the (101) Hf2 Si1 surface (space group #139) was studied in ML-r2SCAN+rVV10, where its γ_surf equals 2.39 J/m².
the MoRh3/diamond(111) interface was studied in ML-r2SCAN with HSE06 band edges (remark: this method failed a lab check), where its n-type SBH equals 4.28 eV.